Estimated by a model fitted to DFT

ML-estimated HSE gives Ti on Zr's site next to W on Zr's site in monoclinic ZrO2 in P21/c a binding energy (positive if they attract) (Ti_Zr(0) + W_Zr(+2) → Ti_Zr–W_Zr(+2)) of 0.25 eV. surrogate HSE gives a carbon–fluorine defect pair ($\mathrm{C_{Ga}}$–$\mathrm{F_{i}}$) in GaN (gallium mononitride) (remark: shallow levels aren't counted) a transition level above valence band (+1/0) of 0.93 eV. ML-HSE gives a complex of a tellurium-for-nitrogen substitution and a vanadium interstitial in β-trisilicon tetranitride (remark: shallow levels aren't counted) a transition level below conduction band (-1/-2) of 0.31 eV. estimated HSE predicts that a vacancy of O next to interstitial vanadium (V, which isn't a vacancy) in rutile SnO2 in P42/mnm (remark: shallow levels aren't counted) has a transition level above valence band (+1/0) of 2.75 eV. ML-HSE gives a phosphorus–sulfur defect pair ($\mathrm{P_{La}}$–$\mathrm{S_{O}}$) in hexagonal lanthanum sesquioxide in P$\bar{3}$m1 a binding energy (positive if they attract) (P_La(+2) + S_O(0) → P_La–S_O(+2)) of 1.35 eV. estimated HSE gives an arsenic–lithium defect pair ($\mathrm{As_{Hf}}$–$\mathrm{Li_{Hf}}$) in monoclinic hafnium(IV) oxide (remark: shallow levels aren't counted) a transition level above valence band (+1/0) of 0.98 eV. surrogate HSE gives a boron–lanthanum defect pair ($\mathrm{B_{Mg}}$–$\mathrm{La_{Mg}}$) in MgO (magnesium monoxide) a binding energy (positive if they attract) (B_Mg(-2) + La_Mg(+1) + 2 e⁻ → B_Mg–La_Mg(-3)) of 1.91 eV. surrogate r²SCAN gives tungsten hopping between interstitial positions in rhombohedral lanthanum aluminium oxide in R$\bar{3}$c (+3 charge state) a migration barrier of 2 eV. surrogate HSE gives a nitrogen–vacancy defect pair ($\mathrm{N_{S}}$–$\mathrm{V_{Mo}}$) in 2H-moly disulfide in P6$_3$/mmc a binding energy (positive if they attract) (between neutral defects) of 0.45 eV. ML-predicted HSE predicts that a phosphorus–beryllium defect pair ($\mathrm{P_{C}}$–$\mathrm{Be_{i}}$) in diamond (carbon) has a binding energy (positive if they attract) (P_C(0) + Be_i(0) → P_C–Be_i(0)) of 0.84 eV. estimated HSE gives Nb migration by the vacancy mechanism in Al2O3 in R-3c (corundum, on Al's site, paired with a vacancy of Al, charge -1) a migration barrier of 2.8 eV. ML-r²SCAN predicts that Ni migration by the interstitial mechanism in GaP in F-43m (zinc-blende, charge +2) has a migration barrier of 0.95 eV. ML-estimated HSE gives a nitrogen–iron defect pair ($\mathrm{N_{As}}$–$\mathrm{Fe_{i}}$) in cubic boron monoarsenide a binding energy (positive if they attract) (between neutral defects) of 0.91 eV. estimated HSE gives Nb on Sc's site next to interstitial Na in cubic Sc2O3 in Ia-3 a binding energy (positive if they attract) (Nb_Sc(+1) + Na_i(+1) → Nb_Sc–Na_i(+2)) of -0.07 eV. surrogate r²SCAN gives Be migration by the interstitial mechanism in YF3 in Pnma (orthorhombic, charge +2) a migration barrier of 0.95 eV. ML-HSE predicts that a calcium–nitrogen defect pair ($\mathrm{Ca_{Si}}$–$\mathrm{N_{O}}$) in orthorhombic Si$_2$N$_2$O (disilicon dinitride oxide) in Cmc2$_1$ has a binding energy (positive if they attract) (Ca_Si(-1) + N_O(0) → Ca_Si–N_O(-1)) of 1.14 eV.